Estimates, from a fitted model

# ML-estimated band gap [electron volts]
NiAs1.2P0.8, 0.59
H3AgTi2O6, 3.06
CaGaLiP2, 1.86
MnAl6SnPb5S16, 2.05
CdB6, 1.77
P63mc Lu0.74Ga0.26BrO0.05, 1.22
Er2MnPd2S6O, 0.99
BaNbAsO2, 0.74
NaCe3Sn2Te3O15, 3.08
Cd0.7Ga0.3O, 2.44
Fm-3m Cd0.97Ga0.03O, 2.60
Ge3Er2(PS4)4, 2.66
TiGeO3, 2.27
Rb0.8Cs0.2Cl, 8.07
Ba3Mg2V2SiO8, 1.70
CdSn3Se4, 0.84